# Predictions of a model fitted to DFT for materials that may not exist (not first-principles results)

MgSHF (Pnma)
functional: ML-r2SCAN meta-GGA
v_m: 3.79 km s⁻¹

In₄Al₂Th₂YSi₆ (Pm)
functional: ML-r2SCAN meta-GGA
elastic stiffness constant C44: 43.8 GPa

AlInAg₂Se₄ (I4̄), Cl(Se), in the growth regime where the defect forms most readily
functional: ML-r²SCAN+rVV10 with HSE06 band edges
remark: further charges may be stable
energy of formation for net charge +1 with the electron chemical potential at the VBM: 0.07 eV

SnNaSb₃ (P2₁/m)
functional: ML-r2SCAN meta-GGA
DOS at E_F: 0.084 per eV per atom

Ba2Al5Ag5 (Pmmm)
functional: ML-r2SCAN meta-GGA
Pugh's ratio B/G: 1.88

GaLaCaTeO₆ (P2₁), calculated at 300 K
functional: ML-r2SCAN meta-GGA
isochoric heat capacity Cv: 2.64 MJ/(m³ K)

Sn₃WV₆O₂₄ (R3)
functional: ML-r2SCAN meta-GGA
θ_D (from mean phonon frequency): 773 K

Cu₂NiSr₂ (Immm)
functional: ML-r2SCAN meta-GGA
fraction of daylight transmitted by a 10-nm-thick film: 34.8 %

Zn₂RhHf (Pmmn)
functional: ML-r2SCAN meta-GGA
smallest eigenvalue of the unscreened plasma frequency tensor: 3.63 eV

CrCsB₂O₄F₂ (C2/c)
functional: ML-r²SCAN+U
μ_0M: 0.221 T

BaSb₂GeSi (I4mm)
functional: ML-r2SCAN meta-GGA
spectral reflectance R(λ) at 450 nm: 51.8 %

ordered Pt₃Ga₀.₅Al₀.₅ (P4/mmm)
functional: ML-r2SCAN meta-GGA
cohesive energy E_c including the spin-orbit interaction: 5.23 eV atom⁻¹

Ba₂GeSe (C2/m)
functional: ML-r²SCAN+rVV10
elastic stiffness constant C44: 20.3 GPa

Sr3FeSbS7 (I4mm)
functional: ML-r2SCAN meta-GGA
magnon energy bandwidth: 130 meV

CoAu₂S₄ (P31m)
functional: ML-r2SCAN meta-GGA
real relative permittivity (n² − k²) at 633 nm: 6.5

InHf₃As₃ (R3̄)
functional: ML-r2SCAN meta-GGA
ε″ (interband, 1.25 eV): 22.3